Estimated by a model fitted to DFT

Formula  Space group  System  Method  Result
wurtzite BeO  -  diffusion of interstitial Hf, charge state +2  ML-estimated r2SCAN meta-GGA  migration barrier 2.18 eV
bixbyite In<sub>2</sub>O<sub>3</sub>  Ia-3  pair made of a missing O atom and P at the O position  ML-HSE06 hybrid DFT  binding energy (positive if they attract) (P_O(+1) + v_O(+2) → P_O–v_O(+3)) 0.08 eV